# A fitted model's guesses for real and hypothetical materials

1. Zr2ZnSrN4 (space group Cmcm, orthorhombic): ML-r2SCAN hole mass (along c) 0.92 m_e
2. Ti2CaO5 (space group Cmcm, orthorhombic): ML-r2SCAN hole mass (along c) 1.28 m_e
3. C12H9O3PS (space group R3c, rhombohedral): ML-r2SCAN+rVV10 hole mass (along c) 8.5 m_e
4. Ca2Zr4PbO11 (space group C2/c): ML-r2SCAN hole mass (along c) 3.1 m_e
5. ordered Ge0.25Si0.75S2 (space group P-4, tetragonal): ML-r2SCAN+rVV10 hole mass (along c) 2.11 m_e
6. Na2LiAgTeS (space group Ibam): ML-r2SCAN hole mass (along c) 0.97 m_e
7. CuZn4RbKPS8 (space group Pmn2_1, orthorhombic): ML-r2SCAN hole mass (along c) 4.7 m_e
8. PbNiCoO4 (space group Imma): ML-r2SCAN+U hole mass (along c) 5.6 m_e
9. BaCaS2 (space group P63/mmc): ML-r2SCAN+rVV10 hole mass (along c) 0.39 m_e
10. Ag3LiBr4 (space group I-42m): ML-r2SCAN+rVV10 hole mass (along c) 1.75 m_e
11. ordered Ba0.2Ca0.8Te (space group I4/mmm, tetragonal): ML-r2SCAN+rVV10 hole mass (along c) 0.90 m_e
12. Bi2FeO4 (space group P4_2/mbc, tetragonal): ML-r2SCAN+U hole mass (along c) 11.8 m_e